# Predictions of a model fitted to DFT for real and hypothetical materials

orthorhombic Ba₂P₂O₇ [Amm2, no. 38] / ML-DFT-r2SCAN / band gap Eg neglecting spin-orbit coupling (r2SCAN): 5.5 eV
trigonal Cd₂GeCl₆ [P-31m, no. 162] / ML-DFT-r2SCAN / band gap Eg neglecting spin-orbit coupling (r2SCAN): 3.4 eV
tetragonal In₂GaSb₃ [I-4m2, no. 119] / ML-DFT-r2SCAN / band gap Eg neglecting spin-orbit coupling (r2SCAN): 0.1 eV
orthorhombic CsPdPO₄ [Imm2, no. 44] / ML-DFT-r2SCAN / band gap Eg neglecting spin-orbit coupling (r2SCAN): 1.9 eV
Ca(OH)F [Pnma] / ML-DFT-r2SCAN / band gap Eg neglecting spin-orbit coupling (r2SCAN): 5.8 eV
SmScS3 [Cmcm] / ML-DFT-r2SCAN (remark: 4f levels left out) / band gap Eg neglecting spin-orbit coupling (r2SCAN): 0.8 eV
orthorhombic Sr₃Li₁₄ZnCl₂₂ [Cmcm, no. 63] / ML-DFT-r2SCAN / band gap Eg neglecting spin-orbit coupling (r2SCAN): 5.7 eV
trigonal Cs₃KW₂S₈ [P-3m1, no. 164] / ML-DFT-r2SCAN / band gap Eg neglecting spin-orbit coupling (r2SCAN): 2.5 eV
cubic Pb₄CuNb₃O₁₂ [Im-3m, no. 229] / ML-DFT-r2SCAN / band gap Eg neglecting spin-orbit coupling (r2SCAN): 0.5 eV
monoclinic KCN₄HO₅ [Cc, no. 9] / ML-DFT-r2SCAN / band gap Eg neglecting spin-orbit coupling (r2SCAN): 3.1 eV
trigonal Li₂BaMg(PO₄)₂ [P-3, no. 147] / ML-DFT-r2SCAN / band gap Eg neglecting spin-orbit coupling (r2SCAN): 6.6 eV
monoclinic BaSnGe₂S₆ [C2/c, no. 15] / ML-DFT-r2SCAN / band gap Eg neglecting spin-orbit coupling (r2SCAN): 1.6 eV
monoclinic Na₂SrThTi₃Ir₃S₁₆ [Cm, no. 8] / ML-DFT-r2SCAN / band gap Eg neglecting spin-orbit coupling (r2SCAN): 0.6 eV
rhombohedral K₂GeSO₆ [R3, no. 146] / ML-DFT-r2SCAN / band gap Eg neglecting spin-orbit coupling (r2SCAN): 4.4 eV
orthorhombic Sr₂PaF₁₁ [Ibam, no. 72] / ML-DFT-r2SCAN / band gap Eg neglecting spin-orbit coupling (r2SCAN): 2.1 eV
C12H25NO13 [P1] / ML-DFT-r2SCAN / band gap Eg neglecting spin-orbit coupling (r2SCAN): 5.1 eV
monoclinic O₄H₁₀CuIRh₂ [C2/m, no. 12] / ML-DFT-r2SCAN / band gap Eg neglecting spin-orbit coupling (r2SCAN): 0.8 eV
rhombohedral Ba₂YBiO₆ [R-3, no. 148] / ML-DFT-r2SCAN / band gap Eg neglecting spin-orbit coupling (r2SCAN): 2.8 eV
Li3FeNaH6 [R-3m] / ML-DFT-r2SCAN / band gap Eg neglecting spin-orbit coupling (r2SCAN): 2.1 eV
NaAlGe2O6 [C2/c] / ML-DFT-r2SCAN / band gap Eg neglecting spin-orbit coupling (r2SCAN): 4.2 eV
tetragonal RaMg₂AsN [I4cm, no. 108] / ML-DFT-r2SCAN / band gap Eg neglecting spin-orbit coupling (r2SCAN): 1.3 eV
Sr3ScIrO6 [R-3c] / ML-DFT-r2SCAN / band gap Eg neglecting spin-orbit coupling (r2SCAN): 2.7 eV
monoclinic LiPO₂F₂ [C2/c, no. 15] / ML-DFT-r2SCAN / band gap Eg neglecting spin-orbit coupling (r2SCAN): 6.9 eV
(NH4)2Te5 [P21/c] / ML-DFT-r2SCAN / band gap Eg neglecting spin-orbit coupling (r2SCAN): 0.8 eV